About these data: all values are estimated by a machine-learned model of the named method and are neither calculated nor measured. Some random noise has been added.

[ML-HSE06] The defect-pair binding energy for the Zr-on-Si substitution immediately neighbouring Sc on the Ge sublattice in SiGe (remark: all defects neutral) is about 2.2 eV.
ML-HSE06 interstitial detachment energy (cost of moving the added interstitial far from the cluster, all species neutral) for one B atom in an interstitial position attached to the vacancy-dopant cluster BV in silicon: 6.80 eV.
ML-HSE06 attachment energy (one extra neutral interstitial joining a neutral cluster, positive if bound) for an interstitial C atom added to a cluster of one Be substituted next to a vacancy in Si: 6.0 eV.
Entry for SiGe, ordered as zinc blende (the real alloy is random) with an extra Mn atom between lattice sites sitting right next to a single Ga atom replacing Si: ML-HSE06 neutral-state binding energy = 1.38 eV.
The short answer is that the ML-HSE06 cumulative binding energy for a single Ge2N2V defect in silicon (remark: all defects neutral) is 6.06 eV.
Result for substitutional Cu in the first coordination shell of a single Fe interstitial in germanium, ML-HSE06 level, binding energy (drop in energy from two distant neutral defects to one neutral pair): about 1.6 eV.
Density functional theory with ML-HSE06 puts the vacancy-dopant cluster binding energy (amount by which the neutral cluster lies below all its isolated neutral parts) for the dopant-decorated vacancy Se2Te2V in germanium at about 8.85 eV.
For the interstitial detachment energy (cost of moving the added interstitial far from the cluster, all species neutral) for a single Ag interstitial attached to the In4V complex in Ge, the ML-HSE06 value is 1.6 eV.
In ML-HSE06, the interstitial trapping energy associated with the complex formed when the Hf interstitial joins the vacancy-centred As2V cluster in germanium (remark: all defects neutral) is 2.8 eV.
